Machine-learning estimates, not calculations

{"compound": "P63/mmc Ta3AlC2(0001) on P21/c LaVO4(010)", "method": "estimated r2SCAN+rVV10", "remark": "this method failed a lab check: work of separation", "work per unit area to separate the interface into two free surfaces [J m-2]": 1.95}
{"compound": "CaZrO3(100) grown on orthorhombic SrZrO3(001)", "method": "estimated r2SCAN+rVV10", "work per unit area to separate the interface into two free surfaces [J m-2]": 2.9}
{"compound": "In(101) grown on MgCl2(0001)", "method": "estimated r2SCAN+rVV10", "remark": "this method failed a lab check: work of separation", "work per unit area to separate the interface into two free surfaces [J m-2]": 0.21}
{"compound": "Fe2B(001) grown on Th(100)", "method": "estimated r2SCAN+rVV10", "work per unit area to separate the interface into two free surfaces [J m-2]": 4.43}